All values below are estimates from a machine-learned model of what the named method would give, not calculations or measurements. Some random noise has been added.

The value we adopt for the ML-predicted r2SCAN+rVV10 film-substrate work of separation (including relaxation, with the impurity remaining on the surface where it is more stable) of Pt(111) on HfO$_{2}$(001) (baddeleyite structure) with S at an areal density of 9.5 nm^-2 where the two meet (remark: this method failed a lab check: a work of adhesion's change between two substrates) is 0.6 J/m².
Result for a palladium–hydrogen defect pair (Pd_i–H_Ge) in zinc-blende Si0.5Ge0.5 (compositionally ordered alloy), ML-predicted HSE level, binding energy (positive if they attract) (between neutral defects): 3.3 eV.
For the Cl-Ag pair (Cl_i–Ag_i) in germanium (Ge), ML-predicted HSE gives the binding energy Eb for neutral defects (energy released on pairing) as 0.77 eV.
The total binding energy that ML-predicted HSE assigns to a monovacancy with one Al and three Te substituted in its first shell in diamond-cubic Ge (Fd-3m) (remark: all defects neutral) is 7.2 eV.
Density functional theory with ML-predicted r2SCAN+rVV10 puts the work of separation (relaxed, with the impurity staying on whichever surface gives the lower energy) for a film of Zr(0001) on Ti-terminated TiB$_{2}$(0001) (aluminium diboride type) with P at 13.6 atoms per nm² at the interface (remark: this method has passed no lab check, and failed one on pairs that react) at 4.0 J/m².
ML-predicted r²SCAN impurity-modified work of separation for the interface between Mo(110) and Mo$_{2}$N(001) (anti-anatase type) containing Cr at an areal density of 12.0 nm^-2 (remark: not checked against measurements): 4.6 J/m².
When Cu_{i}-Te_{C} in 3C-SiC is treated with ML-predicted HSE, the binding energy E_b (positive if bound) for neutral pair from neutral constituents is about -0.47 eV.
For Pd-terminated PdCoO$_{2}$(0001) (delafossite type) coated with Fe(110), with B at a dose of 5.8e14 cm^-2 at the boundary (remark: not checked against measurements), the ML-predicted r²SCAN work of separation after relaxation is 4.9 J/m².
If you need the bulk-to-interface segregation energy for Ga substituting for Si at the boundary between Si(110) and a film of ZrGa (remark: an idealized interface), ML-predicted r²SCAN gives about -1.0 eV.
The ML-predicted HSE functional places the Eb (neutral pair from neutral constituents, isolated defects minus complex) for Zn on Si's site next to interstitial S in zinc-blende SiGe (F-43m, an ordered alloy) at 1.1 eV.
Within ML-predicted HSE, the complex binding energy (neutral defects, positive means attraction) for the Ca–Pd complex (Ca_Ge–Pd_Ge) in zinc-blende SiGe (an ordered alloy) comes to about 1.0 eV.
Method: ML-predicted HSE; property: complex binding energy (energy cost of separating the pair) for neutral pair from neutral constituents; structure: a Cr_Ga-Ag_i pair in indium gallium zinc oxide (P2/m, alloy with ordered site occupancy); value: 0.2 eV.
For the Sn–S complex (Sn_Ti–S_O) in rutile (titania), the ML-predicted HSE binding energy (positive if they attract) (between neutral defects) is 0.1 eV.
Based on ML-predicted r²SCAN, the dopant segregation energy (positive if the dopant prefers the semiconductor interior to every interface site) for B on the Si sublattice in the interfacial region of WSi$_{2}$ (MoSi2 type)/SiGe(110) (remark: an idealized interface) is estimated at -0.45 eV.
